compound	functional	remark	unrelaxed work of separation [J/m²]
Fe/ZrO₂ interface	ML-r2SCAN	a learned potential made the glass	2.35
WTa on amorphous Al2O3	ML-r2SCAN	a learned potential made the glass	2.93
Ta₃Ru/HfO₂ interface	ML-r2SCAN	a learned potential made the glass	3.29
crystalline Ta3TiN4 on amorphous ZrO2	ML-r2SCAN	a learned potential made the glass	1.92
crystalline Ru₃Sc/ZrO₂ interface	ML-r2SCAN	a learned potential made the glass	3.89
largely disordered MgRu on amorphous HfO2	ML-r2SCAN	a learned potential made the glass	3.50
Sb₃Sr/SiO₂ interface	ML-r2SCAN	a learned potential made the glass	0.85
largely disordered AgRe/SiO₂ interface	ML-r2SCAN	a learned potential made the glass	0.43
NiRh on amorphous HfO2 with 7 O/nm² between them	ML-r2SCAN	a learned potential made the glass	2.20
largely disordered BeHf/ZrO₂ interface, with 2 interfacial O atoms per nm²	ML-r2SCAN	a learned potential made the glass	4.51
crystalline Zr₃Y/HfO₂ interface	ML-r2SCAN	a learned potential made the glass	3.95
Sc3Mg on amorphous SiO2	ML-r2SCAN	a learned potential made the glass	2.99
largely disordered Cr₃Zr/ZrO₂ interface	ML-r2SCAN	a learned potential made the glass	4.23
AlOs/ZrO₂ interface	ML-r2SCAN	a learned potential made the glass	2.73
V3Nb on amorphous ZrO2	ML-r2SCAN	a learned potential made the glass	3.83
crystalline MoNbN₂/SiO₂ interface	ML-r2SCAN	a learned potential made the glass	1.02
Hf3Zr on amorphous HfSiO4	ML-r2SCAN	a learned potential made the glass	3.00
largely disordered BaPt/ZrO₂ interface	ML-r2SCAN	a learned potential made the glass	2.66
Pb₃Co/ZrO₂ interface, with 2 interfacial O atoms per nm²	ML-r2SCAN	a learned potential made the glass	1.14
largely disordered Ta₃Ca/HfO₂ interface	ML-r2SCAN	a learned potential made the glass	3.81
crystalline Ti3MoN4 on amorphous Al2O3 with 7 O/nm² between them	ML-r2SCAN	a learned potential made the glass	3.71
Ba3Ta on amorphous Al2O3	ML-r2SCAN	a learned potential made the glass	2.45
largely disordered PtTi/HfO₂ interface	ML-r2SCAN	a learned potential made the glass	3.97
crystalline Cu on amorphous SiO2	ML-r2SCAN	a learned potential made the glass	0.25
Bi₃Ir/ZrO₂ interface	ML-r2SCAN	a learned potential made the glass	0.13
crystalline TiZrN₂/Al₂O₃ interface	ML-r2SCAN	a learned potential made the glass	1.57
TaSr/ZrO₂ interface	ML-r2SCAN	a learned potential made the glass	2.89
Ni₃Si/Al₂O₃ interface	ML-r2SCAN	a learned potential made the glass	1.30
crystalline Ca₃W/HfSiO₄ interface, with 2 interfacial O atoms per nm²	ML-r2SCAN	a learned potential made the glass	2.83
Be₃Ir/HfO₂ interface	ML-r2SCAN	a learned potential made the glass	3.65
Zn/Al₂O₃ interface	ML-r2SCAN	a learned potential made the glass	0.72
Os₃Nb/Al₂O₃ interface	ML-r2SCAN	a learned potential made the glass	2.32